Machine-learning estimates, not calculations

3C-SiC [F-43m], In at a site normally held by Si immediately neighbouring one S atom in place of a host C atom by ML-estimated HSE06 => binding energy of the neutral pair 3.1 eV
silicon, Pt replacing a Si atom paired with an extra, interstitial Mn atom by ML-HSE06 => binding energy for Pt_Si(0) + Mn_i(+2) → Pt_Si–Mn_i(+2) 0.9 eV